These calculated values have been blurred a little, so none is exact.

For crystalline NbC on amorphous ZrO2 with 7 O/nm² between them (remark: a learned potential made the glass), approximate r2SCAN gives the unrelaxed work of separation as 2.80 J/m².
Method: approximate r2SCAN+rVV10; property: unrelaxed work of separation; structure: monolayer SnS on W(111) (remark: the sheet didn't stay whole); value: 4.14 J/m².
If approximate r2SCAN is used for the crystalline Hf3MoC4–a-ZrO2 interface, with 7 interfacial O atoms per nm² (remark: a learned potential made the glass), the resulting unrelaxed work of separation is about 3.2 J/m².
The approximate r2SCAN unrelaxed work of separation for ZrSi on amorphous HfO2 (remark: a learned potential made the glass) is about 2.43 J/m².
Turning to the IrRu–a-HfO2 interface (remark: a learned potential made the glass), the approximate r2SCAN unrelaxed work of separation amounts to about 2.02 J/m².
Approximate r2SCAN+rVV10 | monolayer PtS2 on Tl(10-10) | unrelaxed work of separation | 0.58 J/m²
